Calculated results with some random noise added

## polar orthorhombic HfO2, strontium on the hafnium site paired with tantalum substituting for hafnium
approximate HSE06 results
remark: the host may rearrange around Sr_Hf–Ta_Hf(+2); the host may rearrange around Sr_Hf(+1)
reaction energy gain for Sr_Hf(+1) + Ta_Hf(+1) → Sr_Hf–Ta_Hf(+2): -0.25 eV